Estimates for ideal, clean interfaces

Q: What does estimated r²SCAN+rVV10 give for YMg(100) on Cu3VS4(100) (remark: this method failed a lab check: work of separation)?
A: The W_sep is 2.6 J/m^2.

Q: What does estimated r²SCAN+rVV10 give for Fm-3m Pb(111) on Pm-3m CsBr(110) (remark: this method failed a lab check: work of separation)?
A: The W_sep is 0.28 J/m^2.

Q: What does estimated r²SCAN+rVV10 give for Cmc21 Si2N2O(100) on Pmc21 InGaN2(010) [wurtzite (10-10)]?
A: The W_sep is 2.61 J/m^2.

Q: What does estimated r²SCAN+rVV10 give for Pm-3m TbZn(111) on P-3m1 CaI2(0001) (remark: this method failed a lab check: work of separation)?
A: The W_sep is 0.5 J/m^2.

Q: What does estimated r²SCAN+rVV10 give for P-3m1 TiSe2(0001) on Pm-3n Mo3Si(111)?
A: The W_sep is 2.09 J/m^2.

Task: estimate the estimated r²SCAN+rVV10 result for tantalum monoboride (010) on tantalum diboride (10-11).
Answer: W_sep 4.55 J/m^2

Q: What does estimated r²SCAN+rVV10 give for Pm-3m VRh3(100) on Pnma MoO3(100) (remark: this method failed a lab check: work of separation)?
A: The W_sep is 2.33 J/m^2.

Q: What does estimated r²SCAN+rVV10 give for platinum manganese (110) on thallium monoselenide (100) (remark: this method failed a lab check: work of separation)?
A: The W_sep is 1.62 J/m^2.

Q: What does estimated r²SCAN+rVV10 give for zirconium diboride (0001) on indium monoselenide (0001) [P6_3/mmc] (remark: this method failed a lab check: work of separation)?
A: The W_sep is 1.99 J/m^2.

Task: estimate the estimated r²SCAN+rVV10 result for lanthanum monoselenide (100) on palladium diarsenide (100).
Answer: W_sep 2.14 J/m^2

Task: estimate the estimated r²SCAN+rVV10 result for Fm-3m Ir(111) on P4/mmm FePt(100).
Answer: W_sep 4.87 J/m^2

Task: estimate the estimated r²SCAN+rVV10 result for niobium(100) on tantalum oxynitride (100) (remark: this method failed a lab check: work of separation).
Answer: W_sep 2.78 J/m^2

Task: estimate the estimated r²SCAN+rVV10 result for hexagonal lanthanum(0001) on vanadium(110).
Answer: W_sep 2.92 J/m^2

Q: What does estimated r²SCAN+rVV10 give for yttrium monosilicide (111) on molybdenum monocarbide (10-10)?
A: The W_sep is 3.16 J/m^2.

Q: What does estimated r²SCAN+rVV10 give for Fm-3m ThSe(100) on Pca21 PtGeSe(010) (remark: this method failed a lab check: work of separation)?
A: The W_sep is 1.93 J/m^2.

Q: What does estimated r²SCAN+rVV10 give for I4/m Zr5Te4(100) on Pm-3n V3Ge(110)?
A: The W_sep is 2.27 J/m^2.

Task: estimate the estimated r²SCAN+rVV10 result for Pnma YCuS2(100) on I41/amd LuVO4(110).
Answer: W_sep 0.69 J/m^2

Task: estimate the estimated r²SCAN+rVV10 result for NbRu(110) on Ni5Ge3(100).
Answer: W_sep 4.25 J/m^2

Q: What does estimated r²SCAN+rVV10 give for Fm-3m PtIn2(110) on I-4 Ni3P(110)?
A: The W_sep is 2.14 J/m^2.

Task: estimate the estimated r²SCAN+rVV10 result for Pm-3m TmAu(100) on Pm-3m Sr3BiN(110) (remark: this method failed a lab check: work of separation).
Answer: W_sep 1.24 J/m^2

Task: estimate the estimated r²SCAN+rVV10 result for thulium(10-10) on manganese telluride (10-10) (remark: this method failed a lab check: work of separation).
Answer: W_sep 1.87 J/m^2

Q: What does estimated r²SCAN+rVV10 give for I-4 ZnGa2Se4(001) on Fm-3m YN(100)?
A: The W_sep is 1.43 J/m^2.

Q: What does estimated r²SCAN+rVV10 give for Im-3m Ta(110) on Pm-3m LaZn(100)?
A: The W_sep is 3.31 J/m^2.

Q: What does estimated r²SCAN+rVV10 give for Pbcm PbO(100) on Pnma SrCaSi(001)?
A: The W_sep is 0.65 J/m^2.

Q: What does estimated r²SCAN+rVV10 give for silver(111) on cadmium tin arsenide (110) (remark: this method failed a lab check: work of separation)?
A: The W_sep is 1.22 J/m^2.

Q: What does estimated r²SCAN+rVV10 give for Pm-3m AuZn(111) on P-3m1 HfS2(0001) (remark: this method failed a lab check: work of separation)?
A: The W_sep is 0.63 J/m^2.

Q: What does estimated r²SCAN+rVV10 give for Nb2Se(100) on palladium monotelluride (10-10)?
A: The W_sep is 1.24 J/m^2.

Q: What does estimated r²SCAN+rVV10 give for vanadium aluminum carbide (0001) on silica(101) [P4_12_12] (remark: this method failed a lab check: work of separation)?
A: The W_sep is 3.24 J/m^2.

Q: What does estimated r²SCAN+rVV10 give for nickel(110) on Sr3SiO(100) (remark: this method failed a lab check: work of separation)?
A: The W_sep is 1.98 J/m^2.

Q: What does estimated r²SCAN+rVV10 give for zirconium ditelluride (0001) on calcium cyanamide (01-12) (remark: this method failed a lab check: work of separation)?
A: The W_sep is 0.28 J/m^2.

Task: estimate the estimated r²SCAN+rVV10 result for strontium oxide (100) on zinc fluoride (100).
Answer: W_sep 0.68 J/m^2

Q: What does estimated r²SCAN+rVV10 give for tantalum nitride (10-11) [P-62m] on Ta2GaC(0001)?
A: The W_sep is 4.47 J/m^2.